crystal; space group; functional; result
Al3 Ca2 Cl3 O12 Sr7; P1; ML-r²SCAN shifted to the HSE06 gap; Δn (long-wavelength limit) 0.008
Cu7 Ga1; Im-3m; ML-DFT (r2SCAN); energy of the lowest non-ferromagnetic order relative to the ferromagnetic state 4 meV per magnetic atom